ML-r2SCAN predicts that an amorphous SiO2/HfO2 gate stack with 75% La–25% W oxide dipole layer (remark: a learned potential made the glass; this method failed a lab check; the HfO2 is largely crystalline) has a Vt shift of -0.503 V.
ML-r2SCAN gives a-Ti0.54Si0.39La0.07Ox (remark: a learned potential made the glass) a ΔE_form of -3.01 eV atom⁻¹.
ML-r2SCAN predicts that crystalline Zr3TiN4 deposited on amorphous HfSiO4, with 2 O/nm² at the interface (remark: a learned potential made the glass; this method failed a lab check) has a metal gate effective work function of 4.28 eV.
ML-r2SCAN+U gives the (110) surface of ScZrAsO6 (space group P42nm) an ionization energy of 7.70 eV.
ML-r2SCAN predicts that the cobalt–titanium anti-site defect pair in TiCo7Si8 (space group P-1) (charge: 0) has a formation energy of a close antisite pair of 2.48 eV.
ML-r2SCAN predicts that CaAgSr6 (space group I4/mmm) has a bulk modulus K of 14.7 GPa.
ML-r2SCAN gives Zn3Mg3Te2Se2S2 (space group Immm) a bulk modulus K of 54 GPa.
ML-r2SCAN+rVV10 with HSE06 band edges gives P63/mmc CuS(0001) on Fd-3m C(111) (remark: this method failed a lab check) an n-type barrier height of 3.95 eV.